Surrogate-model predictions

ML-predicted DFT-HSE06 gives the Zn–Cu complex (Zn_Si–Cu_i) in hafnium orthosilicate (space group I4_1/amd) a binding energy (positive if they attract) (Zn_Si(-2) + Cu_i(+2) → Zn_Si–Cu_i(0)) of 2.47 eV.
surrogate DFT-HSE06 predicts that the Cr–O complex (Cr_i–O_i) in polar orthorhombic hafnium dioxide (space group Pca2_1) has a binding energy (positive if they attract) (Cr_i(+4) + O_i(0) → Cr_i–O_i(+4)) of 0.38 eV.